{"formula": "amorphous SiHfGeOx (Si:Hf:Ge = 44:31:25)", "xc": "ML-r2SCAN+rVV10", "remark": "a learned potential made the glass", "elastic modulus [GPa]": 72}
{"formula": "cubic SrAl2ThO6", "sg": "#225", "xc": "ML-r2SCAN", "high-frequency dielectric constant ε∞ (r2SCAN)": 4.1}